ML-r2SCAN+rVV10, without spin-orbit coupling, averaged at 300 K gives K4HgAs2 in R-3m a mean hole mass of 3.8 mₑ.

ML-r2SCANh gives Rb5Tl3O in P1 (remark: without LO-TO splitting) a highest zone-center phonon of 329 cm⁻¹.

ML-r2SCAN+rVV10 predicts that Cd2RhO6F3 in C2/m has a formation energy of -1.10 eV per atom.

an ML model of a dielectric-dependent hybrid + SOC predicts that the junction between β-Al0.5In0.25Ga1.25O3 and β-(Al0.25Ga0.75)2O3, pseudomorphic on β-Al0.75In0.25GaO3(010) (remark: this method failed a lab check) has a hole barrier from the first layer into the second of 0.03 eV.

ML-r2SCAN with HSE06 band edges gives a missing S atom in Ga2S3 in C2/m (remark: further charges may be stable) a transition level above valence band (+1/0) of 1.03 eV.

ML-r2SCAN meta-GGA predicts that DyInVN3 in P21/c has a formation energy of -1.06 eV per atom.

ML-r2SCAN meta-GGA gives LiTlSiO4 in Cc a formation energy of -2.07 eV per atom.

ML-r2SCAN+rVV10 gives Tl3RuBr3 in I4132 a formation energy of -0.53 eV per atom.